Calculated results with some random noise added

## c-boron nitride, pair made of a nitrogen vacancy and substitutional beryllium on the boron site
approximate HSE06 results
remark: Be_B–v_N(-2) has rearranged away from the named sites; v_N can rearrange into a lower defect
Eb (Be_B[1−] + V_N[1−] ⇌ (Be_B–V_N)[2−], > 0 is attractive): -0.44 eV

## bixbyite indium oxide, pair made of an indium vacancy and substitutional zinc on the indium site
approximate HSE06 results
remark: the host may rearrange around Zn_In–v_In(+1); the host may rearrange around v_In(+1)
Eb (Zn_In[0] + V_In[1+] ⇌ (Zn_In–V_In)[1+], > 0 is attractive): 1.38 eV

## IGZO (InGaZnO4) (space group P2/m, No. 10), pair made of substitutional nitrogen on the oxygen site and substitutional fluorine on the oxygen site, ordered alloy structure
approximate HSE06 results
remark: F_O–N_O(+4) may not be converged; N_O(+5) may not be converged
Eb (p-type limit, EF = Ev, > 0 is attractive): -3.6 eV

## diamond-cubic germanium (space group Fd-3m, No. 227), pair made of an oxygen interstitial and a boron substitutional
approximate HSE06 results
Eb (B_Ge[1−] + O_i[0] ⇌ (B_Ge–O_i)[1−], > 0 is attractive): 0.83 eV

## wurtzite gallium nitride, pair made of substitutional oxygen on the nitrogen site and substitutional manganese on the gallium site
approximate HSE06 results
Eb (neutral pair from neutral constituents, > 0 is attractive): 2.68 eV

## 2H-MoS2 (space group P63/mmc), C on S's site next to Ti on Mo's site
approximate HSE06 results
Eb (C_S[0] + Ti_Mo[0] ⇌ (C_S–Ti_Mo)[0], > 0 is attractive): 0.11 eV

## carbon (C) (space group Fd-3m, No. 227), pair made of a silicon substitutional and a phosphorus substitutional
approximate HSE06 results
remark: the host may rearrange around P_C–Si_C(-3)
Eb (n-type limit, EF = Ec, > 0 is attractive): -0.43 eV

## monoclinic hafnium oxide, pair made of a hafnium vacancy and substitutional tin on the hafnium site
approximate HSE06 results
remark: the host may rearrange around Sn_Hf–v_Hf(-2); Sn_Hf–v_Hf can rearrange into a lower defect; the host may rearrange around v_Hf(-2)
Eb (Sn_Hf[0] + V_Hf[2−] ⇌ (Sn_Hf–V_Hf)[2−], > 0 is attractive): -0.19 eV

## rutile tin dioxide (space group P42/mnm, No. 136), pair made of substitutional nitrogen on the oxygen site and substitutional indium on the tin site
approximate HSE06 results
remark: In_Sn–N_O(+4) may not be converged; N_O(+4) may not be converged; the host may rearrange around N_O(+4)
Eb (In_Sn[0] + N_O[4+] ⇌ (In_Sn–N_O)[4+], > 0 is attractive): 3.46 eV

## α-Al2O3 (space group R-3c), F on O's site next to a vacancy of Al
approximate HSE06 results
remark: v_Al can rearrange into a lower defect
Eb (F_O[1+] + V_Al[2−] ⇌ (F_O–V_Al)[1−], > 0 is attractive): 1.66 eV

## monoclinic gallium oxide, pair made of substitutional germanium on the gallium site and substitutional beryllium on the gallium site
approximate HSE06 results
Eb (Be_Ga[1−] + Ge_Ga[1+] ⇌ (Be_Ga–Ge_Ga)[0], > 0 is attractive): 0.31 eV

## HfZrO4 (space group Pc), W on Hf's site next to interstitial O, an ordered alloy
approximate HSE06 results
remark: W_Hf–O_i(-5) may not be converged; some electrons of W_Hf–O_i(-5) may be the host's own; some electrons of W_Hf(-3) may be the host's own
Eb (W_Hf[3−] + O_i[2−] ⇌ (W_Hf–O_i)[5−], > 0 is attractive): -0.09 eV